A machine-learned model estimated all of the following values to approximate the stated functional; they are not calculations or measurements. Some random noise has been added.

Method: ML-estimated r2SCAN+rVV10; property: relaxed work of separation; structure: ZrO2(001) (tetragonal zirconia structure) covered first with 0.62 ML of F and then with Ag(001) (remark: this method failed a lab check: a work of adhesion's change between two substrates); value: 1.5 J/m².
Based on ML-estimated r2SCAN, the relaxed adhesion energy (work per area to split the interface, minimized over which surface keeps the impurity) for an overlayer of V(110) on NaF(001) (rock salt structure) with 0.60 ML of C at the buried interface (remark: not checked against measurements) is estimated at 0.7 J/m2.
Using ML-estimated r2SCAN, we find that the work of separation for V-ended VB2(0001) (aluminium diboride structure) covered first with Cr at 14.2 atoms per nm² and then with CoAl(110) (remark: not checked against measurements) is 4.6 J/m2.
According to ML-estimated r2SCAN, the interfacial work of separation for the Mo(110)/Sr-ended SrZrO3(101) (orthorhombic perovskite structure) boundary decorated with 1.2e15 atoms/cm² of F (remark: not checked against measurements) equals 0.8 J/m².
What does ML-estimated r2SCAN+rVV10 give for the relaxed work of separation of Pb(111)/baddeleyite-type ZrO2(-111) with 2/3 ML of Cl between film and substrate (remark: this method failed a lab check: a work of adhesion's change between two substrates)? 0.7 J/m².
For Rh(001) on bixbyite-type Sc2O3(110) with Cl at a dose of 4.4e14 cm^-2 where the two meet (remark: not checked against measurements), the ML-estimated r2SCAN relaxed separation work (lower of the values for leaving the impurity on the film or on the substrate) is 0.3 J/m².
For delafossite-type PtCoO2(11-20) covered first with 6.9e14 atoms/cm² of Ti and then with Ce(111) (remark: this method has passed no lab check, and failed one on pairs that react), the work of adhesion (energy per area to part the interface into relaxed surfaces, leaving the impurity where the energy is lower) at the ML-estimated r2SCAN+rVV10 level of theory is about 3.3 J/m2.
If you need the interfacial work of separation for the Rh(111)/TiO2(101) (rutile structure) interface after the addition of 5.0e14 atoms/cm² of N (remark: this method failed a lab check: a work of adhesion's change between two substrates), ML-estimated r2SCAN+rVV10 gives about 1.23 J/m².
Estimated interfacial work of separation (both surfaces relaxed, impurity retained by the one that binds it more strongly) for Au(001) in contact with β-gallia-type Ga2O3(010) across an interface containing a sheet density of 6.5e14 F atoms per cm² (remark: not checked against measurements) (ML-estimated r2SCAN): 1.5 J/m2.
With exchange and correlation described by ML-estimated r2SCAN, the work of separation for the Sb(0001)/β-gallia-type Al2O3(100) interface after the addition of 1.17 ML of O (remark: not checked against measurements) is about 0.0 J/m2.
Our ML-estimated r2SCAN+rVV10 estimate of the work of separation (relaxed, with the impurity staying on whichever surface gives the lower energy) for Cu(111) on B2O3(01-11) (trigonal boria structure) with 5.1e14 atoms/cm² of S between them (remark: this method failed a lab check: a work of adhesion's change between two substrates) is 0.3 J/m2.
Evaluating the relaxed interfacial work of separation for an overlayer of Al(111) on Ti-ended Ti5Si3(0001) (Mn5Si3 structure) with Si at a coverage of 0.14 ML at the buried interface (remark: this method has passed no lab check, and failed one on pairs that react) with ML-estimated r2SCAN+rVV10 gives 2.56 J/m2.
The ML-estimated r2SCAN+rVV10 relaxed film-substrate work of separation for the Nb(110)/ζ-Fe2N-type Mo2C(111) interface with 6.1 atoms of C per square nanometre (remark: this method has passed no lab check, and failed one on pairs that react) is 4.1 J/m2.
The ML-estimated r2SCAN+rVV10 data give the work of separation after relaxation for a film of Ta(110) on TiN(001) (rock salt structure) with H at a coverage of 0.83 ML at the interface (remark: this method has passed no lab check, and failed one on pairs that react) as 1.1 J/m².
